amorphous Sr<sub>58</sub>Se<sub>31</sub>Si<sub>11</sub> was studied in ML-r2SCAN+rVV10 (remark: a learned potential made the glass), where its density equals 3.90 g/cm³.
Within ML-r2SCAN+rVV10, LaRu<sub>2</sub>(111) [Fd-3m] grown on BAs(110) [F-43m] (remark: this method failed a lab check) is found to have a work of separation of 2.02 J/m².
Te12Pd8S3O (P63mc) was studied in ML-r2SCAN+rVV10, where its shear modulus equals 18.2 GPa.
amorphous Ta40Ni31As29 oxynitride with 24% N was studied in ML-HSE (remark: a learned potential made the glass), where its estimated gap with tail states equals 3.40 eV.
Within ML-r2SCAN+rVV10, Pd<sub>2</sub>Ir<sub>2</sub>Bi<sub>2</sub>ScLi (Cm) is found to have an estimated band gap of 0.00 eV.
Within ML-r2SCAN+rVV10 with HSE06 band edges, a film of Cr(110) on CdF<sub>2</sub>(111) (fluorite structure) is found to have an electron barrier of 0.17 eV.
Nb<sub>3</sub>Se<sub>4</sub>(10-10) [P6<sub>3</sub>/m] grown on Sr<sub>3</sub>As<sub>4</sub>(010) [Fdd2] was studied in ML-r2SCAN+rVV10 (remark: this method failed a lab check), where its work of separation equals 1.10 J/m².
amorphous Si95Mg5 oxynitride with 18% N was studied in ML-r2SCAN+rVV10 (remark: a learned potential made the glass), where its density equals 2.43 g/cm³.
Within ML-r2SCAN+rVV10, silicon dissolved at low concentration in As (R-3m) is found to have a heat of solution from its element of 0.36 eV.
WSi<sub>2</sub> on top of In<sub>2</sub>AsP(001) was studied in ML-r2SCAN with HSE06 band edges (remark: this method failed a lab check), where its electron barrier equals -0.03 eV.
Within ML-HSE06+SOC, AlP/Al<sub>0.625</sub>Ga<sub>0.375</sub>As<sub>0.8125</sub>P<sub>0.1875</sub> (substrate: AlP<sub>0.75</sub>Sb<sub>0.25</sub>(001)) (remark: this method failed a lab check) is found to have a hole barrier from the first layer into the second of -0.51 eV.
Pnma GeSe(100) on P-3m1 MgAl2C2(10-11) was studied in ML-r2SCAN+rVV10 with HSE06 band edges, where its valence offset (film less substrate) equals -0.28 eV.
Within ML-r²SCAN, a (011) slab of InLaAs<sub>2</sub> (Pnma) is found to have a work function of 3.82 eV.
Within ML-r²SCAN, AlGa<sub>3</sub>Sc<sub>2</sub> (P6<sub>3</sub>/mmc) is found to have a plasma frequency of 3.82 eV.
amorphous S<sub>33</sub>Sn<sub>25</sub>Te<sub>24</sub>In<sub>18</sub> was studied in ML-r²SCAN (remark: a learned potential made the glass), where its static dielectric constant equals 30.2.
NdTe(100) [Fm-3m] on top of CuI(110) [F-43m] was studied in ML-r2SCAN+rVV10 with HSE06 band edges (remark: this method failed a lab check; 4f levels left out), where its electron barrier equals 0.99 eV.
amorphous Si<sub>0.49</sub>Y<sub>0.23</sub>Al<sub>0.21</sub>Ti<sub>0.07</sub>O<sub>0.89</sub>N<sub>0.59</sub> was studied in ML-HSE (remark: a learned potential made the glass), where its estimated gap with tail states equals 3.56 eV.
Within ML-HSE06+SOC, GaAs0.625Sb0.375/In0.25Al0.75Sb on AlAs0.875Sb0.125(001) (remark: this method failed a lab check) is found to have an electron barrier from the first layer into the second of 0.07 eV.
Within ML-r²SCAN, Bi<sub>3</sub>YSr<sub>12</sub>Cl<sub>12</sub>O<sub>12</sub> (Pnma) is found to have a hole mass of 7.7 m_e.
the Sr$_4$CoHfS$_8$(10$\bar{1}$) surface (P1) (from the bulk band edges) was studied in ML-r2SCAN+U, where its ionization energy equals 4.55 eV.
Within ML-r2SCAN with hybrid band edges, amorphous BaO on InAs (remark: a learned potential made the glass; this method failed a lab check) is found to have an electron barrier of 2.35 eV.
Within ML-r²SCAN, Cs2PtFe(CN)6 (Fm-3m) is found to have a hole mass of 2.75 m_e.
Within ML-r²SCAN, Y<sub>5</sub>BS<sub>4</sub> (I4/m) is found to have a phonon-limited resistivity at 300 K of 23.3 μΩ cm.
Within ML-r2SCAN+rVV10 with HSE06 band edges, Hf(10-10) [P6<sub>3</sub>/mmc] on top of InGaZnO<sub>4</sub>(11-20) [R3m] (remark: this method failed a lab check) is found to have an electron barrier of -0.19 eV.